Source of all values: a machine-learned model estimating the named method's output, not calculations or measurements. Some random noise has been added.

For a film of Co (0001) on N-terminated MoN (11-20) with a sheet density of 7.2e14 boron atoms per cm² at the interface (remark: not checked against measurements), the ML-r2SCAN interfacial work of separation (both surfaces relaxed, impurity retained by the one that binds it more strongly) is about 2.28 J/m².
Method: ML-r²SCAN+rVV10; property: work of separation; structure: a layer of W (110) on a substrate of Pd2Si (0001) with 12.5 hydrogen atoms per square nanometre sandwiched between them (remark: this method has passed no lab check, and failed one on pairs that react); value: 2.1 J/m².
For NiGe (011) coated with RuAl (110), with carbon at 0.55 monolayer coverage at the boundary (remark: not checked against measurements), the ML-r2SCAN interfacial work of separation is 1.8 J/m².
The ML-r²SCAN+rVV10 value of the work of separation after relaxation for Os (0001) on YF3 (001) with 9.2e14 atoms/cm² of oxygen where the two meet (remark: this method failed a lab check: a work of adhesion's change between two substrates) is about 0.30 J/m².
ML-r2SCAN relaxed interfacial work of separation for the Ag (111)/MoB (110) junction incorporating 4.5 atoms of boron per square nanometre (remark: not checked against measurements): 1.9 J/m².
